## Cs2Cu2MnCl6 (C2/c, #15)
ML-r2SCAN+U shifted to the HSE06 gap results
threshold energy for direct absorption of 1 per micrometer: 3.89 eV

## CaBiO2I (Cmcm, #63)
ML-r2SCAN shifted to the HSE06 gap + SOC results
threshold energy for direct absorption of 1 per micrometer: 3.84 eV

## C13H13ClCuBi2O3 (P-1, #2)
ML-r2SCAN+rVV10 shifted to the HSE06 gap results
threshold energy for direct absorption of 1 per micrometer: 3.47 eV

## P3ICl14 (I4/m, #87)
ML-r2SCAN+rVV10 shifted to the HSE06 gap results
threshold energy for direct absorption of 1 per micrometer: 2.84 eV

## MgCd5As2Cl6 (P-3m1)
ML-r2SCAN+rVV10 shifted to the HSE06 gap results
threshold energy for direct absorption of 1 per micrometer: 3.04 eV

## Y3Ti3Mn2HO13 (P-1)
ML-r2SCAN+U shifted to the HSE06 gap results
threshold energy for direct absorption of 1 per micrometer: 3.06 eV

## NaCa2Ta6Te2O23 (P21, #4)
ML-r2SCAN shifted to the HSE06 gap results
threshold energy for direct absorption of 1 per micrometer: 1.55 eV

## KBBrF3 (P-1)
ML-r2SCAN shifted to the HSE06 gap results
threshold energy for direct absorption of 1 per micrometer: 7.22 eV

## C14H15ClO2Mo (P-1, #2)
ML-r2SCAN+rVV10 shifted to the HSE06 gap results
threshold energy for direct absorption of 1 per micrometer: 3.40 eV

## NaAlI3 (P21/m)
ML-r2SCAN+rVV10 shifted to the HSE06 gap results
threshold energy for direct absorption of 1 per micrometer: 4.17 eV

## Ca3Fe3NbSi2O14 (P321, #150)
ML-r2SCAN+U shifted to the HSE06 gap results
threshold energy for direct absorption of 1 per micrometer: 4.35 eV

## Y2AgGaTe5 (Cmc21, #36)
ML-r2SCAN+rVV10 shifted to the HSE06 gap results
threshold energy for direct absorption of 1 per micrometer: 1.16 eV

## Zn6Sb4BrCl7O8 (P21)
ML-r2SCAN+U+rVV10 shifted to the HSE06 gap results
threshold energy for direct absorption of 1 per micrometer: 4.60 eV

## Tl2Sr2O5 (P2/c, #13)
ML-r2SCAN+U shifted to the HSE06 gap results
threshold energy for direct absorption of 1 per micrometer: 2.15 eV

## TlNpO4 (P21/c, #14)
ML-r2SCAN shifted to the HSE06 gap results
threshold energy for direct absorption of 1 per micrometer: 3.11 eV

## RbBaSbCl6 (R-3, #148)
ML-r2SCAN+rVV10 shifted to the HSE06 gap results
threshold energy for direct absorption of 1 per micrometer: 4.41 eV